Estimated by a model fitted to DFT

With ML-HSE, we obtain for Cu in an interstitial position complexed with a C atom occupying an O lattice site in bixbyite In2O3 (Ia-3) an E_bind (isolated defects minus complex) for (C_O-Cu_i)[1+] from C_O[2+] + Cu_i[1+] + 2 e⁻ of 1.01 eV.